Machine-learning estimates, not calculations

compound	method	remark	interface separation energy [J m⁻²]
α-CdP2(110) covered by orthorhombic Bi2SiO5(100)	estimated r²SCAN+rVV10	-	1
cubic SnTe(110) covered by tetragonal Hf3Si2(110)	estimated r²SCAN+rVV10	this method failed a lab check: work of separation	2.55